Rough figures, taken from calculations and perturbed at random

## α-alumina [R3̄c], Ti replacing Al neighboring Zr replacing Al
approximate HSE06 hybrid DFT results
binding energy (positive if they attract) (Fermi level at the valence band's top): -0.19 eV

## cubic magnesium oxide [Fm3̄m], Ga replacing Mg neighboring a H interstitial
approximate HSE06 hybrid DFT results
binding energy (positive if they attract) (Ga_Mg(+1) + H_i(-1) → Ga_Mg–H_i(0)): 1.17 eV

## monoclinic ordered Hf₀.₅Zr₀.₅O₂ [Pc], Mg replacing Hf neighboring Y replacing Zr, ordered alloy
approximate HSE06 hybrid DFT results
remark: the host may rearrange around Mg_Hf–Y_Zr(+1); the host may rearrange around Mg_Hf(+1); a lower state of Mg_Hf(+1) may be missing; the host may rearrange around Y_Zr(+1)
binding energy (positive if they attract) (Fermi level at the host's own trapped hole's level): 0.83 eV

## monoclinic IGZO [P2/m], F replacing O neighboring Li replacing Zn, ordered alloy
approximate HSE06 hybrid DFT results
binding energy (positive if they attract) (F_O(+1) + Li_Zn(-1) → F_O–Li_Zn(0)): 0.85 eV

## C [Fd-3m], Al on C's site next to Si on C's site
approximate HSE06 hybrid DFT results
binding energy (positive if they attract) (Al_C(-1) + Si_C(0) → Al_C–Si_C(-1)): -3.14 eV

## anatase titanium dioxide, Al replacing Ti neighboring F replacing O
approximate HSE06 hybrid DFT results
binding energy (positive if they attract) (Fermi level at the conduction band's bottom): 0.44 eV

## bixbyite indium oxide, Ti replacing In neighboring a missing In atom
approximate HSE06 hybrid DFT results
remark: the host may rearrange around Ti_In–v_In(+2); v_In(+2) can rearrange into a lower defect; the host may rearrange around v_In(+2)
binding energy (positive if they attract) (Fermi level at the host's own trapped hole's level): -0.15 eV

## ZB gallium arsenide, In replacing Ga neighboring a missing As atom
approximate HSE06 hybrid DFT results
remark: v_As can rearrange into a lower defect
binding energy (positive if they attract) (In_Ga(0) + v_As(+1) → In_Ga–v_As(+1)): 0.57 eV

## CuAu-I ordered In₀.₅Ga₀.₅As, Te replacing As neighboring a missing As atom, ordered alloy
approximate HSE06 hybrid DFT results
binding energy (positive if they attract) (Fermi level at the valence band's top): 0.33 eV

## alpha-gallium nitride, Mg replacing Ga neighboring Zn replacing Ga
approximate HSE06 hybrid DFT results
binding energy (positive if they attract) (Mg_Ga(0) + Zn_Ga(0) → Mg_Ga–Zn_Ga(0)): 0.37 eV

## 3C-SiC [F-43m], Al on Si's site next to interstitial H
approximate HSE06 hybrid DFT results
remark: Al_Si(0) may not be converged
binding energy (positive if they attract) (Fermi level at the valence band's top): 0.88 eV

## cubic boron arsenide, C replacing As neighboring C replacing As
approximate HSE06 hybrid DFT results
binding energy (positive if they attract) (between neutral defects): 0.06 eV

## hafnon (hafnium silicate), P replacing Si neighboring a missing Si atom
approximate HSE06 hybrid DFT results
remark: P_Si–v_Si can rearrange into a lower defect; v_Si can rearrange into a lower defect
binding energy (positive if they attract) (P_Si(+1) + v_Si(-1) → P_Si–v_Si(0)): 0.11 eV

## alpha-quartz germanium dioxide [P3₁21], missing O atom neighboring a H interstitial
approximate HSE06 hybrid DFT results
remark: v_O–H_i(+3) may not be converged
binding energy (positive if they attract) (Fermi level at the host's own trapped hole's level): -0.78 eV

## wurtzite zinc oxide [P6₃mc], H interstitial neighboring a H interstitial
approximate HSE06 hybrid DFT results
binding energy (positive if they attract) (H_i(+1) + H_i(+1) + 2 e⁻ → H_i–H_i(0)): -0.12 eV

## sinoite (disilicon dinitride oxide), P replacing Si neighboring a H interstitial
approximate HSE06 hybrid DFT results
remark: P_Si–H_i(+2) is lower with its parts further apart
binding energy (positive if they attract) (P_Si(+1) + H_i(+1) → P_Si–H_i(+2)): -1.09 eV

## orthorhombic hafnium oxide [Pca2₁], Sc replacing Hf neighboring Sr replacing Hf
approximate HSE06 hybrid DFT results
binding energy (positive if they attract) (between neutral defects): 0.58 eV

## 2H-molybdenum disulfide [P6₃/mmc], Nb replacing Mo neighboring a missing Mo atom
approximate HSE06 hybrid DFT results
binding energy (positive if they attract) (Nb_Mo(-1) + v_Mo(0) → Nb_Mo–v_Mo(-1)): 0.6 eV

## diamond cubic Si [Fd-3m], C on Si's site next to interstitial Li
approximate HSE06 hybrid DFT results
binding energy (positive if they attract) (C_Si(0) + Li_i(+1) → C_Si–Li_i(+1)): -0.89 eV

## alpha-quartz silica, oxygen divacancy
approximate HSE06 hybrid DFT results
binding energy (positive if they attract) (between neutral defects): 0.38 eV

## zinc-blende InP [F-43m], Mg on In's site next to Si on In's site
approximate HSE06 hybrid DFT results
binding energy (positive if they attract) (Fermi level at the conduction band's bottom): 0.21 eV

## 2H-tungsten diselenide, Ta replacing W neighboring a missing Se atom
approximate HSE06 hybrid DFT results
binding energy (positive if they attract) (between neutral defects): 0.62 eV

## zinc-blende aluminum arsenide [F4̄3m], Be replacing Al neighboring a missing Al atom
approximate HSE06 hybrid DFT results
remark: Be_Al–v_Al can rearrange into a lower defect; v_Al can rearrange into a lower defect
binding energy (positive if they attract) (Be_Al(-1) + v_Al(-3) → Be_Al–v_Al(-4)): -1.27 eV

## monoclinic zirconia, Mg replacing Zr neighboring a F interstitial
approximate HSE06 hybrid DFT results
remark: Mg_Zr–F_i(-1) can rearrange into a lower defect; Mg_Zr–F_i can rearrange into a lower defect; the host may rearrange around F_i(0); F_i can rearrange into a lower defect
binding energy (positive if they attract) (between neutral defects): 0.85 eV